| Crystal | Space group | Case | Method | Remark | Result |
|---|---|---|---|---|---|
| Sr2GaNbO6 | I4/m | (310) surface, from the bulk band edges | ML-DFT (r2SCAN) | - | ionization potential 6.8 eV |
| Tl(0001) on Sc2O3(110) (bixbyite structure) | - | - | ML-r2SCAN+rVV10 with HSE06 band edges | - | electron barrier 2.2 eV |
| Pn-3m Cu2O(110) on Fd-3m Ge(111) | - | - | ML-r2SCAN+rVV10 with HSE06 band edges | - | valence offset (film less substrate) -1.1 eV |
| Bi₁₀Cd₆Ba₁₁O₂ | P2/c, #13 | - | ML-rev-vdW-DF2 | - | predicted band gap 0.0 eV |
| Dy8SnSb3Te4 | R-3m | - | ML-r2SCAN+rVV10 | - | plasma frequency 4.0 eV |
| glassy SiAlGeOx (Si:Al:Ge = 72:17:11) | - | - | ML-r2SCAN+rVV10 | a learned potential made the glass | Young's modulus 68 GPa |
| GaRb₈O₄ | P1, #1 | (1-13) facet | ML-DFT (r2SCAN) | - | work function 2.0 eV |
| HgScTl5Be2Al3 | C2 | - | ML-DFT (r2SCAN) | - | predicted band gap 0.0 eV |
| BaPdAs2O8 | P-3 | at 300 K | ML-DFT (r2SCAN) | - | isotopically pure lattice thermal conductivity 2.5 W/(m K) |
| ScCa₂NaO₄ | I4/mmm, #139 | scandium self-interstitial (Scᵢ) | ML-r2SCAN with HSE06 band edges | further charges may be stable | transition level above valence band (0/-1) 5.2 eV |
| ZnV2O6 | Pbcn | - | ML-r2SCAN+U, with HSE06's ε∞ | - | static dielectric constant 27 |
| BeB12H12 | C2/c | (20-1) surface, from the bulk band edges | ML-DFT (r2SCAN) | - | ionization potential 7.7 eV |
| C2/m Ni3Sn4(100) on F-43m ErAuSn(100) | - | - | ML-r2SCAN+rVV10 | this method failed a lab check | work of separation 2.4 J/m² |
| LiNaKAs | P6₃mc, #186 | vacancy on the arsenic sublattice (V_{As}) | ML-r2SCAN with HSE06 band edges | further charges may be stable | transition level above valence band (0/-1) 1.6 eV |
| glassy Hf-Al-Si-O-N (cation ratio Hf:Al:Si = 77:17:6, N/(N+O) = 0.81) | - | - | ML-r2SCAN+rVV10 | a learned potential made the glass | Young's modulus 177 GPa |
| CrV₃Nb₂Ta₂O₁₇ | I222, #23 | - | ML-hybrid DFT (HSE06) | - | formation energy -2.7 eV/atom |
| SrAu₂S₄O₁₆ | C2/c, #15 | - | ML-r2SCANh | - | static dielectric constant 5.5 |
| SnCoV | F-43m, #216 | temperature: 300 | ML-DFT (r2SCAN) | - | mean lattice thermal conductivity with one isotope of each element at 300 K by the Boltzmann equation in r2SCAN 19 W/(m K) |
| TiLaGe | P4/nmm, #129 | pair of La_Ti and Ti_La antisite defects, charge: 0 | ML-DFT (r2SCAN) | - | energy to exchange two nearby atoms 2.5 eV |
| amorphous Ga59Al31In10 oxide | - | - | ML-r2SCAN+rVV10 | a learned potential made the glass | Young's modulus 126 GPa |
| Nb-terminated aluminium diboride-structured NbB₂ (0001) covered by CuPd (110) | - | - | ML-r2SCAN+rVV10 | this method failed a lab check | work of separation 4.8 J/m² |
| Ga₁₀MgO₁₆ | Cm, #8 | temperature: 300 | ML-DFT (r2SCAN) | - | mean lattice thermal conductivity with one isotope of each element at 300 K by the Boltzmann equation in r2SCAN 13 W/(m K) |
| amorphous B66Mg27Si7 oxide | - | - | ML-DFT (r2SCAN) | a learned potential made the glass | static dielectric constant 5.3 |
| SrCaC₂O₆ | I4mm, #107 | pair of Ca_Sr and Sr_Ca antisite defects, charge: 0 | ML-DFT (r2SCAN) | - | energy to exchange two nearby atoms 0.1 eV |
| In2HfF6 | Fmmm | (010) surface, from the bulk band edges | ML-hybrid DFT (HSE06) | - | ionization potential 5.3 eV |
| glassy Si-Zr-Ta-O-N (cation ratio Si:Zr:Ta = 87:7:6, N/(N+O) = 0.37) | - | - | ML-DFT (r2SCAN) | a learned potential made the glass | static dielectric constant 7.0 |
| GeS | Cmcm, #63 | - | ML-rev-vdW-DF2 | - | predicted band gap 0.1 eV |
| BeSiAsAl | Cc, #9 | oxygen atom occupying an aluminum lattice site (O_{Al}) | ML-r2SCAN with HSE06 band edges | further charges may be stable | transition level above valence band (0/-1) 0.6 eV |
| ReBiCaO₆ | P-42₁m, #113 | 300 K | ML-DFT (r2SCAN) | - | isotopically pure lattice thermal conductivity 1.2 W/(m K) |
| C₁₀H₆CdN₁₂ | I4₁/amd, #141 | - | ML-r2SCAN+rVV10 | - | electron effective mass 8 m_e |
| BiCa₄SbI₂ | Cmm2, #35 | - | ML-r2SCAN+rVV10 | - | static dielectric constant 13 |
| Mo₂Zr₉Ba₁₂O₃₆ | Cmmm, #65 | - | ML-DFT (r2SCAN) | - | bulk modulus 152 GPa |